Rough figures, taken from calculations and perturbed at random.

The value we adopt for the approximate r²SCAN+rVV10 with HSE06 band edges conduction band lineup (Mo$_{0.75}$W$_{0.25}$Se$_2$ measured from ZrS$_2$) of a vertical Mo$_{0.75}$W$_{0.25}$Se$_2$/ZrS$_2$ heterostructure of monolayers is about 1.33 eV.
The entry for Ga- or In-site Sc at the In$_{0.5}$Ga$_{0.5}$P-on-GaAs(001) interface (incorporated dose: 1.56x10^14 at/cm2) records the approximate DFT-r2SCAN ΔE$_{seg}$ (In$_{0.5}$Ga$_{0.5}$P bulk → interface) as 0.2 eV.
The approximate DFT-HSE06 prediction for the binding energy of the complex (energy cost of separating the pair) for neutral pair from neutral constituents of a missing Sc atom neighboring Si substituting for Sc in cubic scandium(III) oxide (Ia-3) is 4.59 eV.
For C on N's site next to a vacancy of Ga in wurtzite GaN (P63mc) (remark: C_N–v_Ga(+4) can rearrange into a lower defect; C_N–v_Ga(+2) can rearrange into a lower defect; C_N–v_Ga can rearrange into a lower defect), the (4+/2+) charge transition level above the VBM at the approximate DFT-HSE06 level of theory is about 0.71 eV.
